Surrogate-model predictions

Q: What does estimated HSE06 give for a Sc atom occupying an Al site paired with an extra, interstitial Cr atom in wurtzite AlN?
A: The complex binding energy, Sc_Al(0) + Cr_i(+1) → Sc_Al–Cr_i(+1) is 0.33 eV.